Learned estimates of DFT results for possibly hypothetical materials (not first-principles results):

ML-HSE06 + SOC run on In0.4375Ga0.5625As0.9375Sb0.0625/In0.5Ga0.5As0.5Sb0.5 heterojunction on a (001) InP substrate (remark: this method failed a lab check) finished: electron barrier from the first layer into the second = 0.30 eV
ML-r²SCAN+rVV10 run on Au3Ba2Eu4Sb3 (space group C2) (remark: without LO-TO splitting) finished: highest zone-center phonon frequency = 136 cm⁻¹
ML-DFT-HSE06 run on CsKCu2TeS (space group Pmmn), (010) surface, from the bulk band edges finished: ionization potential = 3.70 eV
ML-DFT-r2SCAN run on O6SeY2 (space group Pnnm), (010) face, from the bulk band edges finished: ionization potential = 7.01 eV
ML-r²SCAN+rVV10 with HSE06 band edges run on P63/mmc MoTe2(0001) on Cmcm Ta3N5(001) finished: valence offset (film less substrate) = -0.15 eV
ML-DFT-r2SCAN run on Ba3PdSn3 (space group C2/m), (100) face finished: surface energy = 0.48 J/m²
ML-DFT-HSE06 run on Cr2NaO6Ru (space group P2_1/c), (010) face, from the bulk band edges finished: ionization potential = 6.03 eV
ML-DFT-r2SCAN run on RbNi7Sn3As14Au14 (space group I4/mmm) finished: plasma frequency = 3.36 eV
ML-r²SCAN+rVV10 run on amorphous La76B24 oxide (remark: a learned potential made the glass) finished: density = 5.75 g/cm³
ML-HSE06 + SOC run on gallium phosphide/In0.25Al0.75As0.9375P0.0625 heterojunction on a (001) GaP substrate (remark: this method failed a lab check) finished: electron barrier from the first layer into the second = -0.50 eV
an ML model of the study of a defect (r²SCAN, against HSE06's band edges, with one trapped carrier's self-interaction removed) run on AgInSi2O6 (space group C2/c), P on Si's site (remark: further charges may be stable) finished: defect's formation energy in mid-gap, under the growth that favours it = 0.85 eV
ML-DFT-r2SCAN run on crystalline Ni3Pd gate electrode on hafnium silicate (remark: a learned potential made the glass; this method failed a lab check) finished: effective work function = 4.92 eV
ML-r²SCAN with HSE06's shift run on amorphous Si48B40Lu12 oxide (remark: a learned potential made the glass; this method failed a lab check) finished: estimated Tauc gap = 7.01 eV
ML-r²SCAN+rVV10 with HSE06 band edges run on NbGa3(112)/iron disulfide (100) (remark: this method failed a lab check) finished: electron barrier = 0.42 eV
ML-DFT-r2SCAN run on Sc2Zr3C3O3 (space group P21/m) finished: formation energy = -2.17 eV per atom
ML-HSE06 + SOC run on InP0.0625As0.9375/Al0.25In0.75As heterojunction on a (001) InAs0.5P0.5 substrate (remark: this method failed a lab check) finished: hole barrier from the first layer into the second = 0.16 eV